# Properties predicted by machine learning for known or invented materials (not first-principles results)

Within ML-r2SCAN and r2SCAN+rVV10, Rb3AsS4 in Pnma is found to have a static dielectric constant of 6.8.
Within ML-r2SCAN+U and HSE06, Ti6Ba2O13 in Cm is found to have a static dielectric constant of 36.2.
Within ML-r2SCAN+U and HSE06, TiPaFe2O6 in P1 is found to have a static dielectric constant of 22.5.
MnB2S4O16 in P21/c was studied in ML-r2SCAN+U and HSE06, where its static dielectric constant equals 5.05.
Within ML-r²SCAN, Ca5AlHC2O10 in P2 is found to have a static dielectric constant of 11.6.
Within ML-r2SCAN and r2SCAN+rVV10, SnCaSr2Te4 in P31m is found to have a static dielectric constant of 24.7.
BaBe3TiN4 in P-1 was studied in ML-r2SCANh, where its static dielectric constant equals 14.8.
TiGa4O8 in C2/m was studied in ML-r2SCANh, where its static dielectric constant equals 26.6.
CaSrH2F2 in Pnma was studied in ML-r²SCAN, where its static dielectric constant equals 9.1.
NbLi7N4 in P42/nmc was studied in ML-r²SCAN, where its static dielectric constant equals 11.2.
Within ML-r2SCANh, MnGePS in Pca21 is found to have a static dielectric constant of 15.9.
Within ML-r2SCAN and r2SCAN+rVV10, Na3SbTe3 in P213 is found to have a static dielectric constant of 13.2.
TiCdAg2Te2Po2 in C2 was studied in ML-r²SCAN, where its static dielectric constant equals 14.4.
Within ML-r2SCAN and r2SCAN+rVV10, AuSbP2F12 in P21/c is found to have a static dielectric constant of 4.37.
Within ML-r²SCAN, Zn4As3PO14 in C2/m is found to have a static dielectric constant of 12.1.
Within ML-r2SCAN and r2SCAN+rVV10, Rb2O2 in P-62m is found to have a static dielectric constant of 5.95.
Within ML-HSE, Lu2CaO4 in P2/m is found to have a static dielectric constant of 16.4.
Within ML-r²SCAN, Cs4SnS4 in C222 is found to have a static dielectric constant of 7.7.
Within ML-r²SCAN, Cs2PaOBr5 in I4mm is found to have a static dielectric constant of 7.2.
NaBeAs in F-43m was studied in ML-r2SCANh, where its static dielectric constant equals 12.0.
Zn2Ni2SO3 in Fmm2 was studied in ML-r²SCAN, where its static dielectric constant equals 10.4.
Within ML-r2SCAN+U, TaCoMg4O8 in Cmmm is found to have a static dielectric constant of 12.6.
Within ML-r2SCAN and r2SCAN+rVV10, BiOI in P4/nmm is found to have a static dielectric constant of 38.8.
ScBO3 in R-3c was studied in ML-r²SCAN, where its static dielectric constant equals 12.5.
VCrLaLuO6 in Pc was studied in ML-r2SCAN+U, with HSE06's ε∞, where its static dielectric constant equals 21.0.
Within ML-r²SCAN, CdLu2O4 in C2/m is found to have a static dielectric constant of 16.3.
Within ML-r²SCAN, Al2La6GeO14 in P3 is found to have a static dielectric constant of 20.6.
U3Ti2O10 in C2 was studied in ML-r2SCAN+U, with HSE06's ε∞, where its static dielectric constant equals 33.0.
Co2Al4O9 in P-3c1 was studied in ML-r²SCAN, where its static dielectric constant equals 10.5.
Within ML-r²SCAN, Fr5Al3In2F20 in P3m1 is found to have a static dielectric constant of 6.9.
Within ML-r2SCAN and r2SCAN+rVV10, Sb2Sn2Te5 in P-3m1 is found to have a static dielectric constant of 204.
Within ML-r²SCAN, HoPtSb in F-43m is found to have a static dielectric constant of 19.4.